{"formula": "Ba2CaFeTe2O9", "sg": "Pc", "xc": "ML-r²SCAN", "E_f [eV per atom]": -2.09}